{"compound": "Fe₃Ca–HfO₂ interface, with 7 O/nm² at the interface", "method": "ML-r²SCAN", "remark": "a learned potential made the glass; this method failed a lab check", "Φm,eff [eV]": 3.58}
{"compound": "barium digermanate (BaGe₂O₅)", "space_group": "Pbam, orthorhombic", "system": "Oᵢ", "method": "ML-HSE", "remark": "further charges may be stable", "trap level Et − Ev (+1/0) [eV]": 1.16}
{"compound": "In₄GeTe₄", "space_group": "Pa-3, cubic", "method": "ML-r²SCAN", "static dielectric constant ε0": 14.5}
{"compound": "amorphous Al63Se31Ti6 oxynitride with 40% N", "method": "ML-r²SCAN", "remark": "a learned potential made the glass", "formation energy [eV per atom]": -2.02}
{"compound": "C₁₅H₁₄InNOS", "space_group": "P-1, triclinic", "method": "ML-r2SCAN+rVV10", "bulk modulus K [GPa]": 12.2}
{"compound": "non-crystalline SiMgOxNy (Si:Mg = 58:42, O:N = 61:39)", "method": "ML-r²SCAN", "remark": "a learned potential made the glass", "formation energy [eV per atom]": -2.16}
{"compound": "MgPbO2", "space_group": "Pmmn", "system": "(001) surface, from the bulk band edges", "method": "ML-HSE", "IP [eV]": 4.56}
{"compound": "Zn₇Fe₂PtSe₁₄O₅", "space_group": "C2/m, monoclinic", "method": "ML-r2SCANh", "predicted band gap [eV]": 0.85}